# Machine-learning estimates (not simulated directly)

Calculations on a-Ge0.56Y0.36Sr0.08Ox with ML-r2SCAN with HSE06's shift (remark: a learned potential made the glass; this method failed a lab check) yield an estimated Eg (Tauc) of 4.8 eV.